# Machine-learning estimates for materials that may not exist

ML-r²SCAN+rVV10 predicts that amorphous Sn65Zn20Al9Ga6 oxide (remark: a learned potential made the glass) has an energy of formation from the elements of -1.85 eV/atom.
ML-r²SCAN+rVV10 predicts that amorphous Ge48La19Y17B16 oxynitride with 51% N (remark: a learned potential made the glass) has an energy of formation from the elements of -1.77 eV/atom.
ML-r²SCAN+rVV10 gives amorphous Hf84Ta14Ge2 oxide (remark: a learned potential made the glass) an energy of formation from the elements of -3.59 eV/atom.
ML-r²SCAN+rVV10 predicts that amorphous Bi–Ge–Te–S (14 at.% Bi, 9 at.% Ge, 66 at.% Te and 11 at.% S) (remark: a learned potential made the glass) has an energy of formation from the elements of -0.01 eV/atom.
ML-r²SCAN predicts that amorphous Mo–W–B–N (55 at.% Mo, 6 at.% W, 34 at.% B and 5 at.% N) (remark: a learned potential made the glass) has an energy of formation from the elements of -0.07 eV/atom.
ML-r²SCAN+rVV10 predicts that amorphous Si–C–O (45 at.% Si, 50 at.% C and 5 at.% O, ρ = 2.501 g/cm³) (remark: a learned potential made the glass) has an energy of formation from the elements of 0.07 eV/atom.
ML-r²SCAN+rVV10 predicts that amorphous Ge–As–Te (12 at.% Ge, 24 at.% As and 64 at.% Te) (remark: a learned potential made the glass) has an energy of formation from the elements of 0.09 eV/atom.
ML-r²SCAN+rVV10 gives amorphous Ga–As–Se (12 at.% Ga, 28 at.% As and 60 at.% Se) (remark: a learned potential made the glass) an energy of formation from the elements of -0.19 eV/atom.
ML-r²SCAN+rVV10 gives amorphous Si60Ni26Zr14 oxide (remark: a learned potential made the glass) an energy of formation from the elements of -2.85 eV/atom.
ML-r²SCAN+rVV10 predicts that amorphous Sb–Te–Se (23 at.% Sb, 24 at.% Te and 53 at.% Se) (remark: a learned potential made the glass) has an energy of formation from the elements of -0.05 eV/atom.
ML-r²SCAN predicts that amorphous Ni–Ta–P (79 at.% Ni, 11 at.% Ta and 10 at.% P) (remark: a learned potential made the glass) has an energy of formation from the elements of -0.20 eV/atom.
ML-r²SCAN+rVV10 gives amorphous Al59Si20Hf15La6 oxide (remark: a learned potential made the glass) an energy of formation from the elements of -3.28 eV/atom.